Calculated results with some random noise added

* tetragonal ordered In0.5Ga0.5As in P-4m2, O hopping between interstitial positions, ordered zinc-blende, charge state 0: approximate r²SCAN migration energy in the (0 0 1) plane 1.93 eV
* corundum (aluminum(III) oxide), Cu interstitial next to N substituting for O (Cu_{i}–N_{O}): approximate HSE association energy (positive means attraction) for N_{O}^{0} + Cu_{i}^{2+} → (N_{O}-Cu_{i})^{2+} 0.93 eV
* 4H-carborundum in P6_3mc, S substituting for C next to Ga substituting for Si (S_{C}–Ga_{Si}): approximate HSE (remark: at or just beyond a band edge in HSE06) (0/−) level's depth below the conduction band minimum -0.59 eV
* baddeleyite (zirconium(IV) oxide), Mg substituting for Zr next to Hf substituting for Zr (Mg_{Zr}–Hf_{Zr}): approximate HSE (remark: the host may rearrange around Hf_Zr–Mg_Zr(+1)) (+/0) level's depth below the conduction band minimum 4.27 eV
* tetragonal tin(IV) oxide (SnO2) in P4_2/mnm, As hopping between interstitial positions, rutile, charge state +3: approximate HSE (remark: r2SCAN's barrier changed by -0.36 eV from the smaller supercell to the larger, so it may not be converged in the cell's size) 3D migration energy barrier E_m 1.28 eV
* monoclinic hafnium(IV) oxide, Hf monovacancy next to F substituting for O (V_{Hf}–F_{O}): approximate HSE (remark: the host may rearrange around F_O–v_Hf(0); the host may rearrange around v_Hf(-1)) association energy (positive means attraction) for F_{O}^{+} + V_{Hf}^{-} → (F_{O}-V_{Hf})^{0} 0.58 eV
* α-quartz SiO2 in P3221, interstitial H next to interstitial O: approximate HSE (0/−) level's depth below the conduction band minimum 4.38 eV
* monoclinic ordered Hf0.5Zr0.5O2 in Pc, Ti substituting for Hf next to Ga substituting for Hf (Ti_{Hf}–Ga_{Hf}), an ordered alloy: approximate HSE (0/−) level relative to the valence band maximum 1.06 eV
* cubic ordered Si0.5Ge0.5 in F-43m, Au hopping between interstitial positions, ordered zinc-blende, charge state -1: approximate HSE 3D migration energy barrier E_m 0.69 eV
* cubic gallium monophosphide (GaP) in F-43m, V_{Ga}-mediated Zn_{Ga} diffusion, zinc-blende, charge state -4: approximate r²SCAN (remark: The guest and the vacancy have formal charges of one sign, so they may repel, and be kept together only by the definition) 3D migration energy barrier E_m 1.74 eV
* Si in Fd-3m, Mn migration by the interstitial mechanism, diamond-cubic, charge 0, unpaired electrons: 3: approximate r²SCAN (remark: The lowest form's or the saddle's largest moves, in the smaller cell and then in HSE06, add up to over 0.8 Å, so HSE06's value is less sure) 3D migration energy barrier E_m 0.52 eV
* zinc-blende CdTe in F-43m, Ag on Cd's site next to Na on Cd's site: approximate HSE association energy (positive means attraction) for Ag_{Cd}^{-} + Na_{Cd}^{-} → (Ag_{Cd}-Na_{Cd})^{2-} -0.56 eV